ML-r2SCAN+rVV10 with HSE06 band edges gives Cr(110) on top of ZnF2(110) an n-type SBH of 1.46 eV.
ML-r2SCAN+rVV10 with HSE06 band edges gives Sb(0001) on top of ZnGa2O4(001) an n-type SBH of 1.25 eV.
ML-r2SCAN+rVV10 with HSE06 band edges predicts that CuPd(110) on top of La-terminated La2SiO5(010) has an n-type SBH of 2.89 eV.
ML-r2SCAN+rVV10 with HSE06 band edges predicts that Pd(111) on top of LaInO3(010) has an n-type SBH of 2.51 eV.
ML-r2SCAN+rVV10 with HSE06 band edges predicts that Re(0001) on top of NaTaO3(120) has an n-type SBH of 0.34 eV.
ML-r2SCAN+rVV10 with HSE06 band edges gives Pt(111) on top of BaF2(110) an n-type SBH of 5.12 eV.
ML-r2SCAN+rVV10 with HSE06 band edges gives Ru(0001) on BAs(110) (zinc blende structure) an n-type SBH of 1.46 eV.
ML-r2SCAN+rVV10 with HSE06 band edges gives Li(110) on top of GaPO4(01−12) an n-type SBH of 1.48 eV.
ML-r2SCAN+rVV10 with HSE06 band edges predicts that Au(001) on Si-ended La2SiO5(010) (X1 oxyorthosilicate structure) has an n-type SBH of 3.03 eV.
ML-r2SCAN+rVV10 with HSE06 band edges predicts that Ni(001) on top of KTaO3(110) has an n-type SBH of -0.17 eV.
ML-r2SCAN+rVV10 with HSE06 band edges predicts that Zn(0001) on top of La2SiO5(100) has an n-type SBH of 2.53 eV.
ML-r2SCAN+rVV10 with HSE06 band edges predicts that Re(0001) on top of MgAl2O4(001) has an n-type SBH of 3.29 eV.
ML-r2SCAN+rVV10 with HSE06 band edges predicts that Ag(001) on top of TeO2(101) has an n-type SBH of 1.30 eV.
ML-r2SCAN+rVV10 with HSE06 band edges predicts that Sb(0001) on LiCl(110) (rock salt structure) has an n-type SBH of 4.32 eV.
ML-r2SCAN+rVV10 with HSE06 band edges gives Tl(0001) on top of Hf-terminated SrHfO3(101) an n-type SBH of 2.36 eV.
ML-r2SCAN+rVV10 with HSE06 band edges predicts that Na(110) on top of brookite-structured TiO2(001) has an n-type SBH of 0.17 eV.
ML-r2SCAN+rVV10 with HSE06 band edges predicts that Al(111) on top of tetragonal zirconia-structured ZrO2(001) has an n-type SBH of 0.92 eV.
ML-r2SCAN+rVV10 with HSE06 band edges predicts that NiAl(110) on Al2SiO5(001) (andalusite structure) has an n-type SBH of 3.39 eV.
ML-r2SCAN+rVV10 with HSE06 band edges predicts that Bi(0001) on NaCl(110) (rock salt structure) has an n-type SBH of 3.11 eV.
ML-r2SCAN+rVV10 with HSE06 band edges predicts that Zn(0001) on BaSO4(001) (baryte structure) has an n-type SBH of 3.96 eV.
ML-r2SCAN+rVV10 with HSE06 band edges gives AgMg(110) on top of anatase-structured TiO2(101) an n-type SBH of 0.09 eV.
ML-r2SCAN+rVV10 with HSE06 band edges gives CuAu(101) on top of YVO4(110) an n-type SBH of 0.45 eV.
ML-r2SCAN+rVV10 with HSE06 band edges predicts that Ru(0001) on LaAlO3(11−20) (rhombohedral perovskite structure) has an n-type SBH of 1.77 eV.
ML-r2SCAN+rVV10 with HSE06 band edges gives Pt3Sn(111) on top of KTaO3(110) an n-type SBH of 0.02 eV.
ML-r2SCAN+rVV10 with HSE06 band edges gives Cu(111) on top of BaWO4(101) an n-type SBH of 2.95 eV.
ML-r2SCAN+rVV10 with HSE06 band edges predicts that Co(0001) on BaWO4(101) (scheelite structure) has an n-type SBH of 2.47 eV.
ML-r2SCAN+rVV10 with HSE06 band edges gives Co(0001) on top of Sn-terminated SrSnO3(010) an n-type SBH of 0.92 eV.
ML-r2SCAN+rVV10 with HSE06 band edges gives Al(111) on top of Sc2O3(110) an n-type SBH of 1.45 eV.
ML-r2SCAN+rVV10 with HSE06 band edges predicts that Ir(111) on top of Sr-terminated SrSnO3(010) has an n-type SBH of 0.92 eV.
ML-r2SCAN+rVV10 with HSE06 band edges predicts that Pb(001) on top of CeO2(111) has an n-type SBH of 0.85 eV.
ML-r2SCAN+rVV10 with HSE06 band edges predicts that Cu3Au(111) on top of Hf-terminated SrHfO3(101) has an n-type SBH of 2.77 eV.
ML-r2SCAN+rVV10 with HSE06 band edges predicts that Pd(111) on BN(0001) (layered boron nitride structure) has an n-type SBH of 3.57 eV.